Estimated by a model fitted to DFT

## cubic ZrOS (100) grown on cubic BeTe (110)
ML-r2SCAN+rVV10 results
work of separation: 1.09 J/m²

## P21/m TaSe3(001) on Fm-3m Rb2O(110)
ML-r2SCAN+rVV10 results
remark: this method failed a lab check: work of separation
work of separation: 1.06 J/m²

## P42/mnm MgF2(110) on F-43m BN(110)
ML-r2SCAN+rVV10 results
work of separation: 0.58 J/m²

## hexagonal Hf (0001) grown on tetragonal IrO2 (110)
ML-r2SCAN+rVV10 results
work of separation: 5.69 J/m²

## orthorhombic Nb2B3 (010) grown on orthorhombic ZnCl2 (110)
ML-r2SCAN+rVV10 results
remark: this method failed a lab check: work of separation
work of separation: 1.42 J/m²

## tetragonal WSi2 (001) grown on tetragonal CuPN2 (101)
ML-r2SCAN+rVV10 results
remark: this method failed a lab check: work of separation
work of separation: 2.9 J/m²

## cubic Co2MnSi (111) grown on cubic InSb (100)
ML-r2SCAN+rVV10 results
remark: this method failed a lab check: work of separation
work of separation: 2.63 J/m²

## cubic PdCu3 (110) grown on cubic TiIr3 (100)
ML-r2SCAN+rVV10 results
work of separation: 4.52 J/m²